Properties predicted by machine learning for real and hypothetical materials (not simulated directly).

At the ML-r²SCAN level, Rh31Sn [Pm-3m] shows an E_form of -0.01 eV per atom. According to ML-r²SCAN, Sn2MgScLa [I-4m2, No. 119] has an E_form of -0.67 eV per atom. At the ML-r²SCAN level, Hf6ZnTl [Pm-3] shows an E_form of -0.05 eV per atom. According to ML-r²SCAN, Sn2MgO4 [I41/amd, No. 141] has an E_form of -1.91 eV per atom. According to ML-r²SCAN, U3Cu4Ge4 [Immm] has an E_form of -0.38 eV per atom. According to ML-HSEsol, Mg31SiTe24Se8 [Cmm2, No. 35] has an E_form of -1.04 eV per atom. At the ML-r²SCAN level, Pd3YBa4O12 [R-3m, No. 166] shows an E_form of -2.05 eV per atom. At the ML-r2SCAN+rVV10 level, Sr2SF2 [P-3m1, No. 164] shows an E_form of -3.54 eV per atom.